Estimated by a model fitted to DFT

Compound, Theory, Remark, Work of separation [J/m²]
film of HfS2(0001) on V2O5(001), ML-predicted r2SCAN+rVV10, -, 0.23
film of Pd(100) on Sr3V2O8(0001), ML-predicted r2SCAN+rVV10, this method failed a lab check: work of separation, 0.85
Ibam SiSe2(010) on I-42d AgAlSe2(101), ML-predicted r2SCAN+rVV10, -, 0.33
La(111) on Si2N2O(110) (sinoite structure), ML-predicted r2SCAN+rVV10, this method failed its lab check, 2.6
film of MnIr(112) on MgF2(110), ML-predicted r2SCAN+rVV10, this method failed a lab check: work of separation, 0.73
film of FeRh(111) on Hf(0001), ML-predicted r2SCAN+rVV10, -, 4.14
Ce(001)/rock salt-type ZrC(110), ML-predicted r2SCAN+rVV10, "this method has passed no lab check, and failed one on pairs that react", 3.7
film of Nb2C(100) on ferroelectric orthorhombic ZrO2(100), ML-predicted r2SCAN+rVV10, this method failed a lab check: work of separation, 2.16
P-3m1 Ta2C(01-11) on Fm-3m Pt(110), ML-predicted r2SCAN+rVV10, -, 5.16
film of FeSi(110) on BaS(100), ML-predicted r2SCAN+rVV10, -, 0.85
film of Nb2Se3(10-1) on Ag3PO4(110), ML-predicted r2SCAN+rVV10, this method failed a lab check: work of separation, 0.65
film of β-W(111) on V(111), ML-predicted r2SCAN+rVV10, -, 6.93
Pm-3m NbIr3(110) on C2/m Sr2Ru3O10(100), ML-predicted r2SCAN+rVV10, -, 3.1
K(110)/MnP-type NiGe(011), ML-predicted r2SCAN+rVV10, "this method has passed no lab check, and failed one on pairs that react", 1.23
film of Zr(10-10) on ZrSi2(001), ML-predicted r2SCAN+rVV10, -, 3.43
P63/mmc Sc2O2S(0001) on P-3m1 SnS2(0001), ML-predicted r2SCAN+rVV10, -, 0.49
La(001)/MnP-type PtSi(011), ML-predicted r2SCAN+rVV10, "this method has passed no lab check, and failed one on pairs that react", 3.1
P63/mmc NiAs(10-10) on Pm-3m PdCu3(110), ML-predicted r2SCAN+rVV10, -, 2.62
film of SrRuO3(100) on PrScO3(100), ML-predicted r2SCAN+rVV10, this method failed a lab check: work of separation, 3.26
film of ZrSi(010) on Ca3SiO(100), ML-predicted r2SCAN+rVV10, this method failed a lab check: work of separation, 1.13
Pm-3m MgPd(111) on Fd-3m HfW2(100), ML-predicted r2SCAN+rVV10, -, 4.01
Fm-3m Co(100) on Cmcm ScGe2(021), ML-predicted r2SCAN+rVV10, -, 3.16
film of PdGa(110) on LaYO3(001), ML-predicted r2SCAN+rVV10, this method failed a lab check: work of separation, 1.32
film of Cu2CdSiS4(010) on CaWO4(101), ML-predicted r2SCAN+rVV10, -, 0.43
film of PdTe(10-10) on hexagonal MoS2(0001), ML-predicted r2SCAN+rVV10, this method failed a lab check: work of separation, 0.28
film of AgGaS2(101) on ThO2(110), ML-predicted r2SCAN+rVV10, -, 0.88
film of Ag2F(01-11) on NiSi(111), ML-predicted r2SCAN+rVV10, -, 2.11
film of MgPd(110) on TmTl(110), ML-predicted r2SCAN+rVV10, -, 2.16
film of Ag(100) on SrIn2P2(0001), ML-predicted r2SCAN+rVV10, this method failed a lab check: work of separation, 1.93
film of HoRh(111) on Ni3Si(110), ML-predicted r2SCAN+rVV10, -, 3.89
film of PbTe(100) on CaZnF4(001), ML-predicted r2SCAN+rVV10, -, 0.32
film of WB2(10-12) on Ag3Sn(100), ML-predicted r2SCAN+rVV10, -, 2.25